Machine-learning estimates, not calculations

When P21212 Pd7Se4 (110) grown on P63/mmc AlTi4N3 (0001) is calculated with ML-predicted r2SCAN+rVV10, the work of separation W_sep is 4.41 J m⁻². When P63/mmc Zr2InN (0001) grown on Pm-3m TiTc (111) is calculated with ML-predicted r2SCAN+rVV10, the work of separation W_sep is 4.3 J m⁻². When P63/mmc Lu (10-11) grown on I41md TaP (001) is calculated with ML-predicted r2SCAN+rVV10, the work of separation W_sep is 4.48 J m⁻². We ran ML-predicted r2SCAN+rVV10 on P63/mcm Ti5Si3 (10-10) grown on P-4m2 Si3Ge (110) [diamond structure (100)] (remark: this method failed a lab check: work of separation) and found that its work of separation W_sep is 3.57 J m⁻². When I41md NbP (103) grown on Fm-3m NaCl (100) is calculated with ML-predicted r2SCAN+rVV10 (remark: this method failed a lab check: work of separation), the work of separation W_sep is 0.32 J m⁻². When P63/mmc Tm (10-11) grown on P6222 CrSi2 (10-10) is calculated with ML-predicted r2SCAN+rVV10 (remark: this method failed a lab check: work of separation), the work of separation W_sep is 3.69 J m⁻². When P63/mmc Lu (10-11) grown on P-62m Pd2Si (0001) is calculated with ML-predicted r2SCAN+rVV10, the work of separation W_sep is 3.86 J m⁻². When P4/mmm CoPt (001) grown on I4/mmm Sr2ZnN2 (001) is calculated with ML-predicted r2SCAN+rVV10 (remark: this method failed a lab check: work of separation), the work of separation W_sep is 1.13 J m⁻². When Pnma SrRuO3(010) on P63/mmc Be(0001) is calculated with ML-predicted r2SCAN+rVV10, the work of separation W_sep is 3.32 J m⁻². When Pnna GeAsSe (001) grown on I4/mmm OsAl2 (001) is calculated with ML-predicted r2SCAN+rVV10, the work of separation W_sep is 1.04 J m⁻². We ran ML-predicted r2SCAN+rVV10 on Pm-3m BaSnO3 (110) grown on P21/m HfSe3 (10-1) and found that its work of separation W_sep is 0.89 J m⁻². When Im-3m W (100) grown on P63mc BeO (10-10) is calculated with ML-predicted r2SCAN+rVV10 (remark: this method failed a lab check: work of separation), the work of separation W_sep is 1.51 J m⁻². We ran ML-predicted r2SCAN+rVV10 on Pm-3m Cu3Au (111) grown on R-3c Al2O3 (01-12) (remark: this method failed a lab check: work of separation) and found that its work of separation W_sep is 1.25 J m⁻². When Fm-3m Ag (100) grown on Fd-3m YIr2 (110) is calculated with ML-predicted r2SCAN+rVV10, the work of separation W_sep is 2.58 J m⁻². When P6/mmm TaB2 (10-11) grown on F-43m AlAs (110) is calculated with ML-predicted r2SCAN+rVV10 (remark: this method failed a lab check: work of separation), the work of separation W_sep is 1.43 J m⁻². We ran ML-predicted r2SCAN+rVV10 on R-3c LaAlO3 (01-12) grown on Fm-3m YN (100) and found that its work of separation W_sep is 0.89 J m⁻². We ran ML-predicted r2SCAN+rVV10 on F-43m YNiSb(100) on P42/mnm ZnF2(110) and found that its work of separation W_sep is 1.15 J m⁻². We ran ML-predicted r2SCAN+rVV10 on Im-3m W (100) grown on Pnma TiSi (001) and found that its work of separation W_sep is 4.92 J m⁻². We ran ML-predicted r2SCAN+rVV10 on Pm-3m YPd3 (110) grown on R-3m Bi (0001) and found that its work of separation W_sep is 1.82 J m⁻². We ran ML-predicted r2SCAN+rVV10 on I4/mcm W2B (101) grown on I4/mmm NbPd3 (001) and found that its work of separation W_sep is 5.3 J m⁻². When P63/mcm Sc5Ge3 (0001) grown on P2/c GdTaO4 (010) is calculated with ML-predicted r2SCAN+rVV10 (remark: this method failed a lab check: work of separation), the work of separation W_sep is 1.78 J m⁻². We ran ML-predicted r2SCAN+rVV10 on Nb (110)/Zr-terminated ZrB2 (0001) (remark: this method has passed no lab check, and failed one on pairs that react) and found that its work of separation W_sep is 4.31 J m⁻². When Fm-3m Al (100) grown on P63/mmc ZrNi3 (10-10) is calculated with ML-predicted r2SCAN+rVV10, the work of separation W_sep is 4.01 J m⁻². We ran ML-predicted r2SCAN+rVV10 on I4/mmm VNi3 (001) grown on Pm-3m PrMg (100) and found that its work of separation W_sep is 3.31 J m⁻². We ran ML-predicted r2SCAN+rVV10 on F-43m BeS(110) on P21 HfZrO4(001) [ferroelectric hafnia (100)] and found that its work of separation W_sep is 0.9 J m⁻². We ran ML-predicted r2SCAN+rVV10 on Pnma CaZrO3 (100) grown on R-3m RbLaO2 (10-14) and found that its work of separation W_sep is 1 J m⁻². We ran ML-predicted r2SCAN+rVV10 on Fm-3m ZrN (100) grown on Pm-3m BaSnO3 (100) (remark: this method failed a lab check: work of separation) and found that its work of separation W_sep is 2.62 J m⁻². When P42/mnm MoO2(100) on Fm-3m SrS(100) is calculated with ML-predicted r2SCAN+rVV10 (remark: this method failed a lab check: work of separation), the work of separation W_sep is 0.61 J m⁻². We ran ML-predicted r2SCAN+rVV10 on P-6m2 MoC (10-10) grown on Pnnm FeP2 (101) (remark: this method failed a lab check: work of separation) and found that its work of separation W_sep is 3.84 J m⁻². When Fm-3m CaS (100) grown on F-43m AlP (100) is calculated with ML-predicted r2SCAN+rVV10, the work of separation W_sep is 1 J m⁻². We ran ML-predicted r2SCAN+rVV10 on Cmcm YGe(010) on Pnma SrZrO3(001) (remark: this method failed a lab check: work of separation) and found that its work of separation W_sep is 1.37 J m⁻². When Fm-3m LaSe (100) grown on F-43m ZnSe (110) is calculated with ML-predicted r2SCAN+rVV10 (remark: this method failed a lab check: work of separation), the work of separation W_sep is 0.69 J m⁻².